Estimates from a network trained on simulations for possibly hypothetical materials (not calculations)

Within ML-r2SCAN, Co₅Ni₂Rh [Pmmn] is found to have a R(633 nm) of 67.2 %. Within ML-r2SCAN, La₂PtSn [P4/mmm] is found to have a R(633 nm) of 53.6 %. Within ML-r2SCAN, V₆MoCu [Amm2] is found to have a R(633 nm) of 61.7 %. Within ML-r2SCAN, Mg₃Ti₄Ga₅Rh₁₃ [Pm] is found to have a R(633 nm) of 51.7 %.